Calculated results with some random noise added

According to approximate HSE06, Sn on Ga's site next to interstitial N in wurtzite GaN has a transition level below conduction band (+1/0) of 2.05 eV.